Na₂MnF₅ (space group C2/c) / ML-r2SCAN+U / splitting between the top valence band and the next same-spin band 0.108 eV
Mn₃TiV₂(PO₄)₆ (space group Pnma) / ML-r2SCAN+U / splitting between the top valence band and the next same-spin band 0.003 eV
BeCuCrS₃ (space group P2₁/m) / ML-r²SCAN / splitting between the top valence band and the next same-spin band 0.070 eV
Li₂NiFeF₇ (space group Imma) / ML-r2SCAN+U / splitting between the top valence band and the next same-spin band 0.076 eV